Estimated by a model fitted to DFT

crystal	functional	remark	ideal work of separation [J/m2]
Ta(100) [Im-3m] on top of Cr(100) [Im-3m]	ML-predicted r2SCAN+rVV10	-	3.44
Pd$_{2}$Ge(11-21) [P-62m] on top of HgCdO$_{2}$(010) [C2/m]	ML-predicted r2SCAN+rVV10	this method failed a lab check: work of separation	1.37
Cs(110) [Im-3m] on top of Ca$_{2}$Al$_{2}$O$_{5}$(010) [Ima2]	ML-predicted r2SCAN+rVV10	this method failed a lab check: work of separation	0.57
MgF$_{2}$(100) [P4$_{2}$/mnm] on top of PbTe(100) [Fm-3m]	ML-predicted r2SCAN+rVV10	-	0.37
TaP(101) [I4$_{1}$md] on top of Na(110) [Im-3m]	ML-predicted r2SCAN+rVV10	-	1.77
F-43m NiMnSb(110) on I-42d CdGeAs2(101)	ML-predicted r2SCAN+rVV10	this method failed a lab check: work of separation	1.33
Cd$_{2}$GeAs$_{4}$(001) [Pnma] on top of HfO$_{2}$(100) [Pca2$_{1}$]	ML-predicted r2SCAN+rVV10	-	0.65
BaNbO$_{3}$(100) [Pm-3m] on top of Cu$_{3}$VSe$_{4}$(100) [P-43m]	ML-predicted r2SCAN+rVV10	this method failed a lab check: work of separation	1.53
Pm-3m ZrRh3(110) on Pm-3m BaMoO3(110)	ML-predicted r2SCAN+rVV10	-	2.5
P-3m1 SrMg2Bi2(0001) on P4/nmm PbClF(001)	ML-predicted r2SCAN+rVV10	-	0.46
LaSn$_{3}$(111) [Pm-3m] on top of Y$_{2}$BiO$_{2}$(101) [I4/mmm]	ML-predicted r2SCAN+rVV10	-	0.92
I4/mcm W5Si3(110) on Pnma Sn2S3(001)	ML-predicted r2SCAN+rVV10	this method failed a lab check: work of separation	2.29
PdSb$_{2}$(100) [Pa-3] on top of CdZnTe$_{2}$(100) [P-4m2] [zincblende (110)]	ML-predicted r2SCAN+rVV10	this method failed a lab check: work of separation	0.62
CuAl$_{2}$(101) [I4/mcm] on top of Co$_{2}$MnGa(100) [Fm-3m]	ML-predicted r2SCAN+rVV10	-	3.97
Na(110) bonded to wolframite-structured InTaO$_{4}$(010)	ML-predicted r2SCAN+rVV10	this method failed a lab check: a work of adhesion's change between two substrates	1.58
Hf$_{2}$Si(001) [I4/mcm] on top of C(111) [Fd-3m]	ML-predicted r2SCAN+rVV10	this method failed a lab check: work of separation	6.32
Al(100) [Fm-3m] on top of Cu$_{3}$Al(001) [Pmmn]	ML-predicted r2SCAN+rVV10	-	2.65
Th$_{2}$N$_{2}$Te(103) [I4/mmm] on top of FeGa$_{3}$(101) [P4$_{2}$/mnm]	ML-predicted r2SCAN+rVV10	-	1.44
NbPd$_{3}$(101) [I4/mmm] on top of SrS$_{2}$(112) [I4/mcm]	ML-predicted r2SCAN+rVV10	this method failed a lab check: work of separation	2.74
TlSe(100) [I4/mcm] on top of Na$_{2}$Se(111) [Fm-3m]	ML-predicted r2SCAN+rVV10	-	0.25
Ba$_{3}$P$_{4}$(110) [Fdd2] on top of BiCuS$_{2}$(001) [Pnma]	ML-predicted r2SCAN+rVV10	-	0.92
Co(0001) [P6$_{3}$/mmc] on top of SrCl$_{2}$(111) [Fm-3m]	ML-predicted r2SCAN+rVV10	this method failed a lab check: work of separation	0.59
HoHg(111) [Pm-3m] on top of Hf$_{2}$Ge(101) [I4/mcm]	ML-predicted r2SCAN+rVV10	-	2.66
Pd(111) [Fm-3m] on top of VH$_{2}$(110) [Fm-3m]	ML-predicted r2SCAN+rVV10	-	3.75